Estimates, from a fitted model

Columns: ML-estimated Debye temperature Θ_D [K]; ML-estimated enthalpy of formation ΔH_f [eV/atom]
Fe₄Sr₃Si₁₆ = 503, -0.32
Ga₁₀Sc₁₁ = 367, -0.69
Ni₂Ti₂Ge = 438, -0.60
B₄N = 1400, -0.45
WAl₁.₇₅Cu₀.₂₅ = 469, -0.23
NbAl₁.₂Cu₀.₈ = 435, -0.40
Ge₁.₀₁Se₀.₀₃Te₀.₉₇ = 214, -0.22
P6̄2m GaNiCr = 379, -0.23
NdSc₀.₁Co₁.₇₁As₁.₉ = 313, -0.85
Ir₄YSi₄ = 338, -0.87
Pd₂₀Ce₃As₆ = 226, -0.66
SeSnSrTe = 194, -1.20
PdCaGe₃ = 264, -0.54
Na₂Ti₂Sb₂Y = 239, -0.60
Ba2Ge2LiTl = 197, -0.55
LaPtSi₂.₄Ge₀.₆ = 348, -0.83